# Values estimated by a neural network for real and hypothetical materials

Task: estimate the ML-r2SCAN+rVV10 result for marcasite-type NiSb2 (010) on top of cubic AlP (110) (remark: this method failed a lab check).
Answer: interfacial work of separation 0.93 J/m^2

Q: What does ML-r2SCAN+rVV10 give for cubic ZnSe (110) on top of orthorhombic SrGd2O4 (100) (remark: this method failed a lab check)?
A: The interfacial work of separation is 0.68 J/m^2.

Q: What does ML-r2SCAN+rVV10 give for tetragonal BaTiO3 (110) on top of tetragonal PbTiO3 (100) (remark: this method failed a lab check)?
A: The interfacial work of separation is 1.66 J/m^2.

Task: estimate the ML-r2SCAN+rVV10 result for cubic MgS (100) on top of tetragonal ZrAl3 (101) (remark: this method failed a lab check).
Answer: interfacial work of separation 0.90 J/m^2